At the ML-r2SCAN level, GePd$_{5}$ [C2/m] shows an absorptive part of the interband relative permittivity at 3 eV of 10.9.
At the ML-r2SCAN level, Al$_{2}$Dy$_{4}$GdSc$_{2}$ [I$\bar{4}$2m] shows an absorptive part of the interband relative permittivity at 3 eV of 10.8.
At the ML-r2SCAN level, Au$_{3}$H$_{3}$Sc$_{2}$ [Pm$\bar{3}$m] shows an absorptive part of the interband relative permittivity at 3 eV of 9.9.
According to ML-r2SCAN, NbRu$_{3}$Ta$_{2}$ [Cmmm] has an absorptive part of the interband relative permittivity at 3 eV of 28.7.
According to ML-r2SCAN, Ga$_{3}$Ir$_{4}$Si [R$\bar{3}$m] has an absorptive part of the interband relative permittivity at 3 eV of 13.3.
At the ML-r2SCAN level, Ir$_{5}$MgTa$_{4}$ [P4/mmm] shows an absorptive part of the interband relative permittivity at 3 eV of 21.0.
At the ML-r2SCAN level, RhFSn2 [P-1] shows an absorptive part of the interband relative permittivity at 3 eV of 13.0.
At the ML-r2SCAN level, AuMoY$_{6}$ [I4/mmm] shows an absorptive part of the interband relative permittivity at 3 eV of 10.8.